# Properties predicted by machine learning for real and hypothetical materials (not simulated directly)

We ran ML-r2SCAN+U on BaZnF4 (P-1, #2) (remark: without LO-TO splitting) and found that its top optical phonon is 484 cm⁻¹.